Calculated results with some random noise added

AlN, Hf_Al–S_N by approximate HSE -> (2+/+) charge transition level above the VBM 4.19 eV
3C-SiC, P_Si–H_i by approximate HSE -> pair binding energy ((P_Si–H_i)× from P_Si• + H_i′, energy released on pairing) 0.04 eV
HfZrO4 (Pc), Al_Hf–La_Hf, ordered mixed crystal by approximate HSE (remark: the host may rearrange around Al_Hf–La_Hf(0)) -> pair binding energy (neutral pair from neutral constituents, energy released on pairing) 1.14 eV
baddeleyite (ZrO2), O_i–O_i by approximate HSE (remark: O_i–O_i(0) is lower with its parts further apart) -> (+/0) charge transition level above the VBM 0.8 eV
rhombohedral LaAlO3 (R-3c), Ca on La's site next to Mg on Al's site by approximate HSE (remark: the host may rearrange around Ca_La–Mg_Al(+1)) -> (+/0) charge transition level above the VBM 0.48 eV
zinc blende SiGe, B_Ge–V_Ge, ordered mixed crystal by approximate HSE (remark: B_Ge–v_Ge(-1) can rearrange into a lower defect; B_Ge–v_Ge(-2) can rearrange into a lower defect) -> (−/2−) charge transition level above the VBM 0.66 eV
ZrN (Fm-3m), Sn migration by the vacancy mechanism, rock-salt, on Zr's site, paired with a vacancy of Zr by approximate r²SCAN -> migration energy (Em) for three-dimensional transport 3.6 eV
GaAs, Cu_Ga–H_i by approximate HSE -> pair binding energy ((Cu_Ga–H_i)′ from Cu_Ga′′ + H_i•, energy released on pairing) 1.66 eV
beta-Ga2O3 (C2/m), C on O's site next to Fe on Ga's site by approximate HSE -> (−/2−) charge transition level above the VBM 3.86 eV
Cu, diffusion of interstitial B by approximate r²SCAN -> migration energy (Em) for three-dimensional transport 0.65 eV
alpha-quartz SiO2 (P3221), Ge_Si–Sn_Si by approximate HSE -> pair binding energy ((Ge_Si–Sn_Si)′ from Ge_Si× + Sn_Si′, energy released on pairing) 0.41 eV
m-HfO2, S_O–F_i by approximate HSE (remark: S_O–F_i can rearrange into a lower defect; the host may rearrange around F_i(0); F_i can rearrange into a lower defect) -> pair binding energy (neutral pair from neutral constituents, energy released on pairing) 1.45 eV
beta-Si3N4, B_Si–C_Si by approximate HSE -> (−/2−) charge transition level above the VBM 4.57 eV
zinc blende BN (F-43m), diffusion of interstitial Hf, q=+2 by approximate r²SCAN -> migration energy (Em) for three-dimensional transport 3.78 eV
Si, diffusion of interstitial Ga, q=+1 by approximate HSE -> migration energy (Em) for three-dimensional transport 1.21 eV
Ge, Bi_Ge–V_Ge by approximate HSE -> pair binding energy ((Bi_Ge–V_Ge)′′′ from Bi_Ge• + V_Ge′′′′, energy released on pairing) 1.72 eV